ML-r2SCAN meta-GGA gives tetragonal Mg-Hf-Au compound Mg<sub>6</sub>Hf<sub>2</sub>Au (P4<sub>2</sub>/mnm, #136) a plasma frequency along the direction where it is lowest of 2.49 eV.